Estimates, from a fitted model

For each compound: ML-estimated static permittivity; ML-estimated Debye temperature Θ_D [K]
Rb0.01Li0.99GeBO4 is 6.2 601
BaNbO2P is 42.6 364
Cl3La5S10Se2 is 11.9 259
ErHSe is 16.6 322
O8SrV2Zr is 13.5 391
SrHf0.77Ti0.23Se3 is 44.4 227
Mo2NiO8Sr is 9.4 347
CaO16Re3Sm3 is 17.4 332